Predictions of a model fitted to DFT:

[ML-r2SCAN] WTaLiN4 (P-1), T/K = 300: monoisotopic lattice thermal conductivity = 8 W/mK
[ML-r2SCAN] Ba2PtO3 (Immm), temperature: 300: isotopically pure average lattice thermal conductivity at 300 K (r2SCAN, BTE) = 5 W/mK
[ML-r2SCAN] MnRhF6 (P-1), at 300 K: monoisotopic lattice thermal conductivity = 7 W/mK
[ML-r2SCAN] SiSn2O4 (Pa-3), T/K = 300: monoisotopic lattice thermal conductivity = 2.1 W/mK
[ML-r2SCAN] SnPdF6 (P-31c), T/K = 300: monoisotopic lattice thermal conductivity = 4 W/mK
[ML-r2SCAN] Cu6GaY2La3Sr6O21 (P1), T/K = 300: monoisotopic lattice thermal conductivity = 2.2 W/mK
[ML-r2SCAN] NdTiSbO6 (P312), at 300 K: monoisotopic lattice thermal conductivity = 6 W/mK
[ML-r²SCAN+rVV10] Cs2La6P2Se7 (C2/m), at 300 K: monoisotopic lattice thermal conductivity = 1.6 W/mK
[ML-r2SCAN] ZrBa6O8 (Fm-3m), T/K = 300: monoisotopic lattice thermal conductivity = 1.8 W/mK
[ML-r2SCAN] In9Si2O19B (Cm): isotopically pure average lattice thermal conductivity at 300 K (r2SCAN, BTE) = 2.4 W/mK
[ML-r2SCAN] BeSiN2 (Pna21), at 300 K: monoisotopic lattice thermal conductivity = 153 W/mK
[ML-r²SCAN+rVV10] TaCu3TeSe2O (Cm): isotopically pure average lattice thermal conductivity at 300 K (r2SCAN, BTE) = 4 W/mK
[ML-r2SCAN] Ac3MnCr4GeO18 (R3m), at 300 K: monoisotopic lattice thermal conductivity = 2.9 W/mK
[ML-r²SCAN+rVV10] As2TeSeS (P-1), T/K = 300: monoisotopic lattice thermal conductivity = 1.2 W/mK
[ML-r²SCAN+rVV10] Cs4Ac3VGe3S15 (P-1), at 300 K: monoisotopic lattice thermal conductivity = 0.5 W/mK
[ML-r2SCAN] GeB4O7 (Pmn2_1), T/K = 300: monoisotopic lattice thermal conductivity = 15 W/mK
[ML-r2SCAN] Tm2SO6 (P42/mnm): isotopically pure average lattice thermal conductivity at 300 K (r2SCAN, BTE) = 9 W/mK
[ML-r2SCAN] Mg3CaK3BF14 (R-3m), T/K = 300: monoisotopic lattice thermal conductivity = 1.6 W/mK
[ML-r²SCAN+rVV10] CuKS (P6_3/mmc), T/K = 300: monoisotopic lattice thermal conductivity = 4 W/mK
[ML-r²SCAN+rVV10] Hf2Ba3S7 (Cmmm), T/K = 300: monoisotopic lattice thermal conductivity = 1.6 W/mK
[ML-r2SCAN] RhInO3 (R3m), temperature: 300: isotopically pure average lattice thermal conductivity at 300 K (r2SCAN, BTE) = 32 W/mK
[ML-r²SCAN+U] MnNi8O9 (P-31m), T/K = 300: monoisotopic lattice thermal conductivity = 17 W/mK
[ML-r2SCAN] Bi2TbO4Br (P4/mmm), T/K = 300: monoisotopic lattice thermal conductivity = 7 W/mK
[ML-r2SCAN] Sn3WP6O24 (R3), T/K = 300: monoisotopic lattice thermal conductivity = 1.2 W/mK